Machine-learning estimates, not calculations

hexagonal YSi<sub>2</sub>(10-10) on hexagonal ScB<sub>2</sub>(10-11)
functional: ML-estimated r²SCAN+rVV10
work of separation: 2.62 J/m²

hexagonal Cd(0001) on orthorhombic Pd<sub>7</sub>Se<sub>4</sub>(100)
functional: ML-estimated r²SCAN+rVV10
work of separation: 1.99 J/m²

orthorhombic Nb<sub>3</sub>B<sub>4</sub>(001) on monoclinic Ni<sub>3</sub>Sn<sub>4</sub>(20-1)
functional: ML-estimated r²SCAN+rVV10
work of separation: 3.72 J/m²

tetragonal Ca<sub>4</sub>As<sub>2</sub>O(001) on half-Heusler ZrCoBi(110)
functional: ML-estimated r²SCAN+rVV10
work of separation: 1.06 J/m²

hexagonal Be(0001) on hexagonal Ru<sub>2</sub>B<sub>3</sub>(10-10)
functional: ML-estimated r²SCAN+rVV10
work of separation: 4.25 J/m²

P63/mcm Nb5N6(0001) on P4/mbm Ta3B2(111)
functional: ML-estimated r²SCAN+rVV10
work of separation: 3.35 J/m²

tetragonal CuInS<sub>2</sub>(110) on tetragonal Sr<sub>2</sub>TiO<sub>4</sub>(001)
functional: ML-estimated r²SCAN+rVV10
work of separation: 0.82 J/m²

cubic Mo<sub>3</sub>Ge(100) on tetragonal Sr<sub>4</sub>P<sub>2</sub>O(001)
functional: ML-estimated r²SCAN+rVV10
remark: this method failed a lab check: work of separation
work of separation: 2.24 J/m²

cubic PtSn<sub>2</sub>(110) on tetragonal TaMoN(001)
functional: ML-estimated r²SCAN+rVV10
work of separation: 1.27 J/m²

I4/mmm La2BiO2(103) on Pm-3m ZrIr3(110)
functional: ML-estimated r²SCAN+rVV10
work of separation: 2.33 J/m²

hexagonal ZnS(10-10) [4H polytype] on tetragonal MgSiAs<sub>2</sub>(101)
functional: ML-estimated r²SCAN+rVV10
work of separation: 0.71 J/m²

Pnnm CaBr2(110) on F-43m BP(110)
functional: ML-estimated r²SCAN+rVV10
work of separation: 0.34 J/m²